Within ML-r2SCAN + SOC, Cs7K2In3Ag3Sb8 in P-1 is found to have a k-linear spin-splitting coefficient of the valence band of 0.0000 eV Å.

Rb8SnP4 (rubidium tin phosphide) in Fd-3m was studied in ML-r2SCAN + SOC, where its k-linear spin-splitting coefficient of the valence band equals 0.0000 eV Å.

intermetallic CaAu2Ga5 in Immm was studied in ML-r²SCAN, where its imaginary part of the dielectric constant due to interband transitions at 1.5 eV equals 41.0.

Ga4Co2Ni9Pt9 in C2/c was studied in ML-r²SCAN, where its total density of states (TDOS) at E_F equals 0.70 per eV per atom.

Within ML-r²SCAN, Sr21Ca7GdSn3Au16 in Pmc21 is found to have a C33 of 49 GPa.

Within ML-r²SCAN, Hf19FeCo3As7 (hafnium iron cobalt arsenide) in P-62m is found to have a slope of ln(magnetic moment) vs. ln(volume) of 4.36.

Sr8BiSb3Se2 in C2 was studied in ML-r2SCAN+rVV10 and r2SCAN, where its maximum piezoelectric coupling k² for the thickness mode equals 0.76 %.

NH4In8(PH4)Cl10 in Pm was studied in ML-r2SCAN+rVV10, where its net spin moment equals 0.000 μB per atom.